# Machine-learning estimates for possibly hypothetical materials (not simulated directly)

ML-r²SCAN+rVV10 gives NaSrGdSe3 (P21/c) an estimated least direct gap of 2.1 eV.
ML-r2SCAN meta-GGA predicts that KN15Sr2 (P6_3/mmc, #194) has an estimated least direct gap of 4.0 eV.